Estimates, from a fitted model

ML-estimated band gap [eV]
AgDyO2 is 3.51
K2MgSiS4 is 4.14
Cu3TaS2Se2 is 2.50
Na2MnIn2Sb2Te8 is 0.80
Ba3Ag2Ge2Se8 is 1.90
Pnma SmErO3 is 5.44
CsEu0.7Ca0.3Br3 (#62) is 3.07
AlAs0.11Sb0.89 is 1.60